crystal; space group; functional; remark; result
B2 TbZn (100)/hexagonal PbI2 (0001) stack; -; ML-r2SCAN+rVV10 with HSE06 band edges; "this method failed a lab check; 4f levels left out"; Schottky barrier to the conduction band 0.50 eV
amorphous As14Sn86; -; ML-r2SCAN+rVV10; a learned potential made the glass; elastic modulus (E) 43.8 GPa
NaCSeO3Cl3·H2O; P2_1/c, #14; ML-HSE06; -; estimated bandgap 4.78 eV
YZn17Al; R3m, #160; ML-r²SCAN; -; formation energy per atom -0.12 eV atom⁻¹